Estimates, from a fitted model

# ML-estimated E_g [electron volts]; ML-estimated heat of formation [eV/atom]
Cd0.9Cu0.1Se, 1.6 -0.64
ZrFeSe3, 0.66 -1.0
K2MgS2, 3.9 -1.5
Tl2LaAs2S7, 2.0 -0.68
CsScMo2S8, 1.7 -1.0
Sb0.94GaAs0.06, 0.66 -0.22
K2Sr0.8Ba0.2Ta2O7, 3.8 -3.0
Zn(AlO3)2, 5.9 -2.3
InScO3 (P61), 4.1 -2.9
TiCdS3, 1.1 -1.1
RbLaGeS4, 3.4 -1.5
K2Ag2SnTe4, 1.0 -0.55
rhombohedral Bi1.7Sb0.3Se0.98S0.74Te1.22 (No. 166), 0.31 -0.25
Dy(YSe2)3, 1.6 -2.1
Cu3Bi0.19V0.81S4, 1.3 -0.57
C2S2O0.85Mo0.15, 2.2 -0.14
SrC2(TeN)2, 3.2 -0.24
Mn2Tl2S7, 1.6 -0.49
AgBiIrSe4, 0.47 -0.33
TbTa0.92Nb0.08O4, 4.7 -3.5
monoclinic TlSe4Pd2 (No. 11), 0.8 -0.32
FeBi(GeO3)3, 2.7 -1.7
Ba2GaCo2TeF15, 3.9 -2.9
RbSbN2O8, 3.8 -0.79
LiInSe1.6S0.4, 2.8 -1.0
Ca3Fe2O5F2, 2.4 -2.9
RbSc(TeO3)2, 3.9 -2.0
Tl4(HfSe5)3, 1.1 -0.76
Be0.25Ni0.75O, 3.8 -1.7
tetragonal Ag2Ge0.91ZnSn0.09S4 (No. 82), 2.4 -0.49
Cs2SnI4.2Cl1.8, 1.6 -1.2
Bi5RbS12Zn4, 1.5 -0.62